Estimates, from a fitted model

compound | ML-estimated Debye temperature [K]
LaPdSn = 239
ErYGe = 288
P6322 VTa3Se6 = 269
CoNi2 = 463
VSnTe3 = 168
TaCoGe = 407
Cs4ZrNi2F12 = 251
TaSe1.91Te0.09 = 194